ML-r2SCAN+rVV10 predicts that Cd(0001) in contact with aluminium diboride-structured ScB2(10−11) (remark: this method failed a lab check) has a work of separation of 1.64 J/m².
ML-HSE06 gives Sm on Ag's site in Ag2In2SeS3 (C2) (remark: further charges may be stable; 4f levels left out) a transition level above valence band (+1/0) of 1.37 eV.
ML-r2SCAN+rVV10 with HSE06 band edges gives an InBO3(10-11) [R-3c]/HfS3(001) [P21/m] heterostructure a valence offset (film less substrate) of -0.95 eV.
ML-r2SCAN with hybrid band edges predicts that amorphous Sc0.7Sn0.3O1.65 on GaN (remark: a learned potential made the glass; this method failed a lab check) has an electron barrier of 0.60 eV.